HfTaV4CrB10 (space group C2) was studied in ML-r2SCAN, where its predicted band gap equals 0.0 eV.